Machine-learning estimates, not calculations

estimated HSE06 predicts that Al at a site normally held by In immediately neighbouring the N_i defect in c-In2O3 has a binding energy (positive if they attract) (Al_In(+1) + N_i(+2) → Al_In–N_i(+3)) of 0.86 eV.
ML-estimated r2SCAN gives interstitial Sn, q = +4 in Y3Al5O12 (garnet) a migration barrier of 1.6 eV.
ML-HSE06 predicts that a Fe_Cu substitution paired with Ti at a Cu site in cuprite Cu2O has a binding energy evaluated at the valence band's top of -0.36 eV.
estimated HSE06 gives F on S's site next to Nb on Mo's site in 2H-MoS2 a complex binding energy with E_F at the valence band's top of 0.79 eV.
surrogate HSE06 predicts that the Mg_Sn-Zr_Sn complex in tetragonal rutile SnO2 has an energy released by the reaction Mg_Sn(0) + Zr_Sn(0) → Mg_Sn–Zr_Sn(0) of 0.56 eV.
ML-predicted HSE06 predicts that a Lu_Ga substitution beside a C atom occupying an O site in β-Ga2O3 has a binding energy (positive if they attract) (Fermi level at the conduction band's bottom) of -0.6 eV.
surrogate HSE06 predicts that the Sn_Ga substitutional defect and substitutional Na on the Ga site on neighbouring sites in crystalline InGaZnO4, with Ga and Zn ordered in rows (remark: shallow levels aren't counted) has a ε(+1/0) − E_V of 0.45 eV.
ML-predicted HSE06 gives the Si_Zn-Li_i pair in wurtzite ZnO a Fermi-level-dependent binding energy at the valence band's top of -1.03 eV.
ML-estimated HSE06 gives As on Zr's site next to Ca on Hf's site in Hf0.5Zr0.5O2 in hafnia's polar orthorhombic form, with Hf and Zr in alternate (001) planes (remark: shallow levels aren't counted) a -1/-3 thermodynamic level (from VBM) of 3.76 eV.
ML-r2SCAN gives interstitially diffusing Cl in the +3 charge state in Al2O3 (R-3c) (corundum) a diffusion barrier of 2.65 eV.
ML-predicted HSE06 gives an aluminum atom occupying a boron site next to substitutional gallium on the boron sublattice in BN (F-43m) (remark: shallow levels aren't counted) a thermodynamic charge transition level (0/-1) from the valence band of 5.59 eV.
surrogate HSE06 predicts that a complex of the Al vacancy and a N interstitial in zinc-blende AlAs (F-43m) (remark: shallow levels aren't counted) has a -1/-2 transition level relative to the CBM (downward) of 0.86 eV.
ML-estimated HSE06 gives the Re_Hf substitutional defect next to a vacancy left by a missing O atom in monoclinic HfO2 (P21/c) a pair binding energy at total charge -2 of 1.51 eV.
estimated HSE06 gives C replacing a Te atom next to a vacancy on the Zn site in ZnTe (F-43m) a binding energy for C_Te(-2) + v_Zn(-2) → C_Te–v_Zn(-4) of -1.74 eV.
ML-estimated r2SCAN gives Cl on the Ti site paired with a Ti vacancy in TiC (rock-salt) a migration barrier of 4.81 eV.
estimated HSE06 predicts that the nearest-neighbour configuration of one Ag atom in place of a host C atom and the P_Si substitutional defect in 4H-SiC has a binding energy of the neutral pair of 3.33 eV.
ML-r2SCAN predicts that Sn_Si with a neighbouring V_Si carrying total charge -2 in Si (diamond-cubic) has a rate-limiting migration barrier of 1.54 eV.
ML-estimated HSE06 gives a nearest-neighbor pair of Zr in place of one Ge atom and a Mo atom occupying a Ge site in rutile GeO2 (P42/mnm) a pair binding energy at total charge +2 of 0.23 eV.
ML-HSE06 predicts that the Mo_Zr-Y_Zr pair in monoclinic ZrO2 (remark: shallow levels aren't counted) has a transition level above valence band (0/-1) of 3.48 eV.
surrogate HSE06 gives Ta_i carrying total charge +5 in hexagonal La2O3 an energy barrier for diffusion (excluding formation) of 1.88 eV.
ML-HSE06 gives the Y_B-Li_i pair in cubic BAs a binding energy in the neutral charge state of 0.43 eV.
ML-HSE06 predicts that a potassium atom occupying a gallium site paired with a F_i interstitial in zinc-blende GaAs (F-43m) (remark: shallow levels aren't counted) has a -2/-3 thermodynamic level (from VBM) of 1 eV.
ML-estimated r2SCAN gives the +4 state of interstitial Si in YOF (rhombohedral) a rate-limiting migration barrier of 2.23 eV.
estimated HSE06 predicts that the Cu_Si-Hf_Si pair in Si2N2O (Cmc21) (remark: shallow levels aren't counted) has a -1/-2 ionization level above the VBM of 2.67 eV.